According to ML-DFT-r2SCAN, HfNb3Co2N2(0001) (space group P3m1, No. 156) has an E_surf of 2.47 J m-2.